Q: What does ML-DFT-r2SCAN give for a neutral vacant O site (Vac<sub>O</sub>) in Li<sub>6</sub>Cu<sub>8</sub>ZnW<sub>12</sub>O<sub>48</sub> in No. 1 (O-rich)?
A: The formation enthalpy is 2.1 eV.